Estimated by a model fitted to DFT

| Crystal | Space group | System | Theory | Result |
|---|---|---|---|---|
| zincblende GaAs | F4̄3m, No. 216 | gallium vacancy complexed with a tungsten dopant on a gallium site | ML-hybrid DFT (HSE06) | binding energy (positive if they attract) (W_Ga(+1) + v_Ga(-3) → W_Ga–v_Ga(-2)) 1.08 eV |
| zincblende InP | F4̄3m, No. 216 | zirconium dopant on an indium site complexed with a gallium dopant on a phosphorus site | ML-estimated hybrid DFT (HSE06) | binding energy (positive if they attract) (Ga_P(0) + Zr_In(+1) → Ga_P–Zr_In(+1)) 0.33 eV |
| baddeleyite-type HfO₂ | - | beryllium interstitial defect complexed with a sulfur dopant on an oxygen site | surrogate hybrid DFT (HSE06) | binding energy (positive if they attract) (between neutral defects) 0.45 eV |
| β-Ga₂O₃ | - | gallium vacancy complexed with a phosphorus dopant on an oxygen site | surrogate hybrid DFT (HSE06) | binding energy (positive if they attract) (P_O(+4) + v_Ga(+1) → P_O–v_Ga(+5)) 8.3 eV |
| α-quartz SiO₂ | P3₂21, No. 154 | fluorine interstitial defect complexed with a sulfur dopant on an oxygen site | ML-predicted hybrid DFT (HSE06) | binding energy (positive if they attract) (S_O(+1) + F_i(+1) → S_O–F_i(+2)) 2.76 eV |
| sphalerite ZnSe | - | nitrogen interstitial defect complexed with a silver dopant on a zinc site | estimated hybrid DFT (HSE06) | binding energy (positive if they attract) (Ag_Zn(-1) + N_i(-1) → Ag_Zn–N_i(-2)) -0.35 eV |
| theta-Al₂O₃ | C2/m, No. 12 | fluorine interstitial defect complexed with a sulfur dopant on an oxygen site | ML-predicted hybrid DFT (HSE06) | binding energy (positive if they attract) (between neutral defects) 1.3 eV |
| C | Fd-3m | Se on C's site next to Si on C's site | surrogate hybrid DFT (HSE06) | binding energy (positive if they attract) (Se_C(+1) + Si_C(0) → Se_C–Si_C(+1)) -0.85 eV |
| alpha-GaN | - | nitrogen interstitial complexed with a lithium interstitial defect | ML-predicted hybrid DFT (HSE06) | binding energy (positive if they attract) (Li_i(+1) + N_i(0) → Li_i–N_i(+1)) 0.52 eV |
| HfSiO4 | I41/amd | La on Hf's site next to Nb on Hf's site | ML-predicted hybrid DFT (HSE06) | binding energy (positive if they attract) (La_Hf(-1) + Nb_Hf(-1) → La_Hf–Nb_Hf(-2)) -0.19 eV |
| beta-Si₃N₄ | P6₃/m, No. 176 | oxygen interstitial defect complexed with an indium dopant on a silicon site | surrogate hybrid DFT (HSE06) | binding energy (positive if they attract) (In_Si(-1) + O_i(-2) → In_Si–O_i(-3)) -0.78 eV |
| ordered Hf₀.₅Zr₀.₅O₂ | Pc, No. 7 | nitrogen interstitial defect complexed with an yttrium dopant on a hafnium site, an ordered alloy | estimated hybrid DFT (HSE06) | binding energy (positive if they attract) (Y_Hf(-1) + N_i(+2) → Y_Hf–N_i(+1)) 0.55 eV |
| diamond cubic Si | Fd3̄m, No. 227 | nitrogen interstitial defect complexed with gold on a lattice site | estimated hybrid DFT (HSE06) | binding energy (positive if they attract) (Au_Si(0) + N_i(0) → Au_Si–N_i(0)) 1.46 eV |
| wurtzite BeO | P63mc | Sc on Be's site next to interstitial Co | estimated hybrid DFT (HSE06) | binding energy (positive if they attract) (Sc_Be(+1) + Co_i(0) → Sc_Be–Co_i(+1)) 0.99 eV |
| zincblende GaSb | - | zinc dopant on a gallium site complexed with a strontium dopant on a gallium site | estimated hybrid DFT (HSE06) | binding energy (positive if they attract) (Sr_Ga(-1) + Zn_Ga(-1) + h⁺ → Sr_Ga–Zn_Ga(-1)) 0 eV |
| monoclinic ZrO₂ | - | carbon interstitial defect complexed with a tantalum dopant on a zirconium site | estimated hybrid DFT (HSE06) | binding energy (positive if they attract) (Ta_Zr(+1) + C_i(0) → Ta_Zr–C_i(+1)) 0.33 eV |